# Values estimated by a neural network for possibly hypothetical materials (not calculations)

[ML-r²SCAN+rVV10] amorphous Ge6Se73Si21 (remark: a learned potential made the glass): density = 3.6 g/cm³
[ML-r²SCAN] amorphous Zr57Al22Zn21 (remark: a learned potential made the glass): density = 6.0 g/cm³
[ML-r²SCAN+rVV10] amorphous Si70B19Y11 oxide (remark: a learned potential made the glass): density = 2.5 g/cm³
[ML-r²SCAN+rVV10] amorphous Hf87Y13 oxynitride with 40% N (remark: a learned potential made the glass): density = 9.4 g/cm³
[ML-r²SCAN+rVV10] amorphous Hf62Si23Ti15 oxide (remark: a learned potential made the glass): density = 7.0 g/cm³
[ML-r²SCAN+rVV10] amorphous B0.43Al0.24Si0.2La0.13OxNy (N/(N+O) = 0.48) (remark: a learned potential made the glass): density = 3.3 g/cm³
[ML-r²SCAN+rVV10] amorphous Ge0.9In0.1O1.95 (remark: a learned potential made the glass): density = 3.9 g/cm³
[ML-r²SCAN+rVV10] amorphous Hf0.63Ti0.37O2 (remark: a learned potential made the glass): density = 7.6 g/cm³
[ML-r²SCAN+rVV10] non-crystalline 78.1SnO2-15ZnO-7La2O3 (mol%) (remark: a learned potential made the glass): density = 6.4 g/cm³
[ML-r²SCAN] B6Fe84Ti10 glass (remark: a learned potential made the glass): density = 7.2 g/cm³
[ML-r²SCAN+rVV10] amorphous Ti0.83Te0.17O2 (remark: a learned potential made the glass): density = 4.2 g/cm³
[ML-r²SCAN+rVV10] amorphous Al0.59Ta0.25Hf0.16O1.83 (remark: a learned potential made the glass): density = 5.9 g/cm³